Surrogate-model predictions

[ML-r2SCAN+rVV10] Xe (100) [Fm-3m] covered by V2AlC (10-10) [P63/mmc] (remark: this method failed a lab check: work of separation): work of separation (WoS) = 0.15 J/m²
[ML-r2SCAN+rVV10] CdCN2 (01-12) [R-3m] covered by Pd (111) [Fm-3m] (remark: this method failed a lab check: work of separation): work of separation (WoS) = 1.24 J/m²